# Predictions of a model fitted to DFT for possibly hypothetical materials (not calculations)

According to ML-r2SCAN, monoclinic MnCr₂Se₂O₂ [#12] (300 K) has a constant-volume heat capacity of 2.38 MJ/(m³ K). At the ML-r2SCAN level, Ba2Rh2Ge [C2/c] shows a Re(ε) at 633 nm of 2.8. At the ML-r²SCAN+U level, tetragonal NiTiTaO₆ [#102] shows a bandgap pressure coefficient α_P of 23 meV/GPa. According to ML-r²SCAN+rVV10, orthorhombic Ba₆SnSb₂Te₄S₄ [#38] has an estimated minimum direct band gap of 0.96 eV. According to ML-r²SCAN+rVV10, trigonal SrCaPd₂Bi₂ [#156] has a single-crystal elastic constant C12 of 65 GPa. At the ML-r²SCAN+rVV10 level, the interface between Rh(001) and aluminium diboride-structured MgB₂(10−11) shows an interface spacing of 1.52 Å. At the ML-r²SCAN+rVV10 level, the (10-17) face of rhombohedral GaSiAsSe [#160] shows an estimated surface band gap of 0.74 eV. At the ML-r²SCAN+rVV10 level, monoclinic NaOs₂Cl₈ [#12] shows a √⟨v_F²⟩ of 1.46 ×10⁵ m/s. At the ML-r²SCAN+rVV10 level, Ti2SnTe6 [C2/m] shows a mean acoustic wave velocity of 1.76 km/s. According to ML-r²SCAN with HSE06 band edges, Hf on Ba's site in BaHf(GaO3)2 [R-3c] (in the growth that favours it most) (remark: further charges may be stable) has a formation energy in the -1 charge state with the Fermi level at the valence band maximum of 8.88 eV. According to ML-r2SCAN, V10Ge6Ga [P3m1] has a product of resistivity and electron mean free path along the most favourable axis of 25.8 ×10⁻¹⁶ Ω m². At the ML-r2SCAN level, orthorhombic Ba₃Zn₄Ge₄ [#71] shows a v_t of 2.47 km/s.